Approximate values from a learned model for known or invented materials (not calculations)

an ML model of a dielectric-dependent hybrid with spin–orbit coupling gives the interface of NaNbO₃ with LaScO₃ on PrScO₃(001) (remark: this method failed a lab check) a hole barrier from the first layer into the second of 0.2 eV. an ML model of a dielectric-dependent hybrid with spin–orbit coupling predicts that the interface of Ba₀.₅Sr₀.₅Ti₀.₅Ge₀.₅O₃ with NaTaO₃ on KTaO₃(001) (remark: this method failed a lab check) has a hole barrier from the first layer into the second of 0.3 eV. an ML model of a dielectric-dependent hybrid with spin–orbit coupling gives the interface of KTa₀.₅Nb₀.₅O₃ with KNbO₃ on SrHfO₃(001) (remark: this method failed a lab check) a hole barrier from the first layer into the second of -0.1 eV. an ML model of a dielectric-dependent hybrid with spin–orbit coupling predicts that the interface of β-Al₀.₇₅In₀.₂₅GaO₃ with β-Al₁.₂₅In₀.₂₅Ga₀.₅O₃ on β-Al₀.₅In₀.₂₅Ga₁.₂₅O₃(2̄01) (remark: this method failed a lab check) has a hole barrier from the first layer into the second of 0.2 eV. an ML model of a dielectric-dependent hybrid with spin–orbit coupling gives the interface of SrSnO₃ with LaScO₃ on Ba₀.₅Pb₀.₅ZrO₃(001) (remark: this method failed a lab check) a hole barrier from the first layer into the second of -0.5 eV. an ML model of a dielectric-dependent hybrid with spin–orbit coupling gives the interface of Ca₀.₅Pb₀.₅Zr₀.₂₅Ti₀.₇₅O₃ with CaHfO₃ on NdScO₃(001) (remark: this method failed a lab check) a hole barrier from the first layer into the second of 1.6 eV. an ML model of a dielectric-dependent hybrid with spin–orbit coupling predicts that the interface of β-AlIn₀.₂₅Ga₀.₇₅O₃ with β-Al₁.₂₅In₀.₂₅Ga₀.₅O₃ on β-Ga₂O₃(2̄01) (remark: this method failed a lab check) has a hole barrier from the first layer into the second of 0.1 eV. an ML model of a dielectric-dependent hybrid with spin–orbit coupling predicts that the interface of BaSnO₃ with SrTiO₃ on KTaO₃(001) (remark: this method failed a lab check) has a hole barrier from the first layer into the second of -0.9 eV. an ML model of a dielectric-dependent hybrid with spin–orbit coupling predicts that the interface of YScO₃ with K₀.₅Na₀.₅SbO₃ on K₀.₅Ag₀.₅TaO₃(001) (remark: this method failed a lab check) has a hole barrier from the first layer into the second of 0.5 eV. an ML model of a dielectric-dependent hybrid with spin–orbit coupling gives the interface of Sr₀.₅Pb₀.₅SnO₃ with Ba₀.₅Pb₀.₅Hf₀.₇₅Ti₀.₂₅O₃ on SrSnO₃(001) (remark: this method failed a lab check) a hole barrier from the first layer into the second of -0.1 eV. an ML model of a dielectric-dependent hybrid with spin–orbit coupling predicts that the interface of K₀.₅Ag₀.₅TaO₃ with La₀.₅Bi₀.₅ScO₃ on LaGaO₃(001) (remark: this method failed a lab check) has a hole barrier from the first layer into the second of -0.7 eV. an ML model of a dielectric-dependent hybrid with spin–orbit coupling gives the interface of β-In₀.₅Ga₁.₅O₃ with β-AlIn₀.₂₅Ga₀.₇₅O₃ on β-AlIn₀.₂₅Ga₀.₇₅O₃(2̄01) (remark: this method failed a lab check) a hole barrier from the first layer into the second of 0.4 eV. an ML model of a dielectric-dependent hybrid with spin–orbit coupling predicts that Sr0.5Pb0.5Hf0.25Ti0.75O3/YLuO3 on KTaO3(001) (remark: this method failed a lab check) has a hole barrier from the first layer into the second of 0.5 eV. an ML model of a dielectric-dependent hybrid with spin–orbit coupling gives the interface of β-In₀.₂₅Ga₁.₇₅O₃ with β-AlIn₀.₅Ga₀.₅O₃ on β-Al₀.₇₅In₀.₂₅GaO₃(010) (remark: this method failed a lab check) a hole barrier from the first layer into the second of 0.0 eV. an ML model of a dielectric-dependent hybrid with spin–orbit coupling gives the interface of β-Al₀.₇₅In₀.₅Ga₀.₇₅O₃ with β-Al₀.₂₅In₀.₂₅Ga₁.₅O₃ on β-Al₀.₅Ga₁.₅O₃(010) (remark: this method failed a lab check) a hole barrier from the first layer into the second of 0.1 eV. an ML model of a dielectric-dependent hybrid with spin–orbit coupling predicts that β-Al1.25Ga0.75O3/β-Al0.75In0.25GaO3 on β-Al0.5Ga1.5O3(−201) (remark: this method failed a lab check) has a hole barrier from the first layer into the second of -0.4 eV. an ML model of a dielectric-dependent hybrid with spin–orbit coupling predicts that the interface of NaNbO₃ with CaSnO₃ on KNbO₃(001) (remark: this method failed a lab check) has a hole barrier from the first layer into the second of 0.8 eV. an ML model of a dielectric-dependent hybrid with spin–orbit coupling predicts that the interface of PbTiO₃ with SrGeO₃ on SrTiO₃(001) (remark: this method failed a lab check) has a hole barrier from the first layer into the second of 1.1 eV. an ML model of a dielectric-dependent hybrid with spin–orbit coupling gives the interface of β-Al₀.₇₅Ga₁.₂₅O₃ with β-Al₁.₂₅In₀.₂₅Ga₀.₅O₃ on β-Al₀.₅In₀.₂₅Ga₁.₂₅O₃(2̄01) (remark: this method failed a lab check) a hole barrier from the first layer into the second of 0.0 eV. an ML model of a dielectric-dependent hybrid with spin–orbit coupling gives the interface of SrZrO₃ with KNb₀.₅Sb₀.₅O₃ on KNbO₃(001) (remark: this method failed a lab check) a hole barrier from the first layer into the second of 0.0 eV. an ML model of a dielectric-dependent hybrid with spin–orbit coupling gives NaSbO3/PbSnO3 on LaScO3(001) (remark: this method failed a lab check) a hole barrier from the first layer into the second of -1.0 eV. an ML model of a dielectric-dependent hybrid with spin–orbit coupling gives the interface of β-Al₀.₂₅In₀.₂₅Ga₁.₅O₃ with β-AlIn₀.₂₅Ga₀.₇₅O₃ on β-Ga₂O₃(010) (remark: this method failed a lab check) a hole barrier from the first layer into the second of 0.1 eV. an ML model of a dielectric-dependent hybrid with spin–orbit coupling gives the interface of β-Al₀.₅In₀.₅GaO₃ with β-Al₀.₇₅In₀.₂₅GaO₃ on β-AlGaO₃(010) (remark: this method failed a lab check) a hole barrier from the first layer into the second of 0.2 eV. an ML model of a dielectric-dependent hybrid with spin–orbit coupling predicts that the interface of β-Al₀.₇₅In₀.₅Ga₀.₇₅O₃ with β-Al₀.₇₅Ga₁.₂₅O₃ on β-Al₁.₂₅In₀.₂₅Ga₀.₅O₃(2̄01) (remark: this method failed a lab check) has a hole barrier from the first layer into the second of 0.5 eV.